A fitted model's guesses for real and hypothetical materials (not first-principles results):

| compound | symmetry | theory | absorption cross section per unit volume of a small sphere in water from 700 to 1350 nm [μm²/μm³] |
|---|---|---|---|
| ScLaPd | P4mm | ML-r²SCAN | 5.55 |
| La2Nb2Ni4Ir | P4/mmm | ML-r²SCAN | 4.17 |
| Ga12CoGe4Ru3 | R3 | ML-r²SCAN | 3.63 |
| NiCu2Zn2 | Cmmm | ML-r²SCAN | 3.82 |